Estimates for ideal, clean interfaces

Calculations on P6/mmm MgB2(10-11) covered by P6/mmm YbSi2(10-11) with estimated r2SCAN+rVV10 yield a work of separation of 1.82 J/m². With estimated r2SCAN+rVV10, we obtain for NbSi2(0001) covered by Ce(111) (remark: this method has passed no lab check, and failed one on pairs that react) a work of separation of 3.1 J/m². With estimated r2SCAN+rVV10, we obtain for Fm-3m ZrC(100) on I4/mmm PbF4(001) (remark: this method failed a lab check: work of separation) a work of separation of 3.1 J/m². Calculations on R-3m KTbS2(10-11) covered by Fm-3m ScS(100) with estimated r2SCAN+rVV10 (remark: this method failed a lab check: work of separation) yield a work of separation of 0.53 J/m². Calculations on P63/mcm Hf5Ge3(10-10) covered by P63/mmc Ti2AlC(0001) with estimated r2SCAN+rVV10 yield a work of separation of 4.17 J/m². Calculations on Pmmn Ag3Sn(001) covered by Im-3m Ta(110) with estimated r2SCAN+rVV10 yield a work of separation of 3.09 J/m². With estimated r2SCAN+rVV10, we obtain for Cmcm InVO4(011) covered by Fm-3m MgO(100) a work of separation of 0.63 J/m². With estimated r2SCAN+rVV10, we obtain for Pnnm CuSe2(010) on Fm-3m NaBr(110) (remark: this method failed a lab check: work of separation) a work of separation of 0.23 J/m².